Task: estimate the ML-r2SCAN with HSE06 band edges result for interstitial Sm in SmNbO4 [C2/c] (remark: further charges may be stable; 4f levels left out).
Answer: E(+/0) - E$_{VBM}$ 4.12 eV

Q: What does ML-r2SCAN with HSE06 band edges give for interstitial H in TeO3 [R-3c] (remark: further charges may be stable)?
A: The E(+/0) - E$_{VBM}$ is 2.91 eV.